Learned estimates of DFT results for real and hypothetical materials (not calculations).

With ML-r²SCAN+rVV10, we obtain for the W5Si3 (101) (W5Si3 type)/TiAl (101) interface (remark: this method failed a lab check) an interface separation energy of 4.02 J/m².
With ML-DFT-r2SCAN, we obtain for Ba3Ca4F24Sn2 [C2/m, No. 12] an estimated bandgap of 2.10 eV.
With ML-r²SCAN+rVV10, we obtain for monolayer ZrS3 on VTe2 a Wad (unrelaxed) of 0.30 J/m².
With ML-DD-RSH-CAM, we obtain for Sb on Ge's site in Sr2CaGeO [P21] (remark: further charges may be stable) an ε(+/0) − Ev of 0.85 eV.
Calculations on a-Al–Se (33 at.% Al and 67 at.% Se) with ML-r²SCAN+rVV10 (remark: a learned potential made the glass) yield a density (d) of 3.89 g/cc.
Calculations on VPt/AlSb (001) with ML-r²SCAN with HSE06 band edges (remark: this method failed a lab check) yield a Schottky barrier height for electrons of 1.08 eV.
Calculations on the RuGe (110)/InNbO4 (010) interface with ML-r²SCAN+rVV10 with HSE06 band edges yield an Ev(RuGe) - Ev(InNbO4) of 3.36 eV.
With ML-r²SCAN+U, we obtain for Li2Mn5Si5O16 [P1] (at 300 K) an isotopically pure lattice thermal conductivity of 2.87 W/(m K).
Calculations on Cl2Se2Ta [P-1, No. 2] with ML-r²SCAN+rVV10 yield an E_f of -1.15 eV atom⁻¹.
With ML-DFT-r2SCAN, we obtain for fluorine in silver at 600 K a ΔG_seg (bulk → GB) of -0.61 eV.
With ML-HSEsol, we obtain for NdSe4Tl5 [C2/m, No. 12] (remark: without LO-TO splitting) a top zone-centre optical mode of 151 1/cm.
With ML-r²SCAN+rVV10, we obtain for Hg9H14N4O [P-1] an electron effective mass of 0.41 m_0.
With ML-r²SCAN+rVV10, we obtain for In3Te2S2 [P4/mmm] a rigidity modulus of 23.2 GPa.
Calculations on the (41-1) facet of BaS2SbSe [P21/c, No. 14] with ML-DFT-r2SCAN yield a work function of 4.37 eV.
Calculations on ordered As2Se2.5S0.5 [P21, No. 4] with ML-r²SCAN+rVV10 yield a bulk modulus B of 18.3 GPa.
With ML-HSE06 + SOC, we obtain for GaAs0.125Sb0.875/AlAs0.5625Sb0.4375 on InAs0.875P0.125(001) (remark: this method failed a lab check) an Ev(GaAs0.125Sb0.875) - Ev(AlAs0.5625Sb0.4375) of 0.62 eV.
Calculations on Cr on In's site in AgIn3P2Se2 [P-4m2] with ML-DFT-HSE06 (remark: further charges may be stable) yield an ε(+/0) − Ev of 0.01 eV.
Calculations on a-Ta-Si-Y-O-N (cation ratio Ta:Si:Y = 57:30:13, N/(N+O) = 0.4) with ML-DFT-HSE06 (remark: a learned potential made the glass) yield an estimated gap with tail states of 3.33 eV.
With ML-r²SCAN+rVV10, we obtain for a-B0.44Sn0.41In0.15Ox (remark: a learned potential made the glass) a Young's modulus of 94 GPa.
With ML-r²SCAN+U, we obtain for AgAuMnO4 [Imma, No. 74] a valence-band hole effective mass of 2.35 m_0.
With ML-DFT-r2SCAN, we obtain for the (130) facet of Ga4MgRh [Cmcm, No. 63] a work function of 4.21 eV.
Calculations on YCdMnS4 [C2/c] with ML-DFT-r2SCAN yield an electron effective mass of 0.92 m_0.
Calculations on the (010) facet of In2O4Pt [P21/c, No. 14] (from the bulk band edges) with ML-DFT-HSE06 yield a VBM depth below vacuum of 6.14 eV.
Calculations on the (112) surface of Cu2IrGa [P4/mmm] with ML-DFT-r2SCAN yield a work function of 4.90 eV.
Calculations on RbCoPaS3 [Cmcm] with ML-r²SCAN+rVV10 yield a valence-band hole effective mass of 4.5 m_0.
With ML-r²SCAN+rVV10, we obtain for Mg5MnSb4 [P3m1, No. 156] a bulk modulus B of 47.0 GPa.
With ML-r²SCAN+rVV10, we obtain for the N-terminated TaN (10−12) (tungsten carbide structure)/Pt (111) interface (remark: this method failed a lab check) an interface separation energy of 2.34 J/m².
With ML-r²SCAN+U, we obtain for Cs2ZnMnF6 [R3] an E_f of -2.91 eV atom⁻¹.
Calculations on a Ce atom occupying an In lattice site (CeIn) in AgIn5S8 [F-43m, No. 216] with ML-r²SCAN with HSE06 band edges (remark: further charges may be stable) yield an ε(+/0) − Ev of 0.68 eV.
With ML-r²SCAN+rVV10, we obtain for CoSbSe [P213, No. 198] an electron effective mass of 2.64 m_0.
With ML-DFT-r2SCAN, we obtain for HfCuP [Cmcm] an estimated bandgap of 0.00 eV.
Calculations on the (110) surface of Nb3P [Pm-3n] with ML-DFT-r2SCAN yield a work function of 3.86 eV.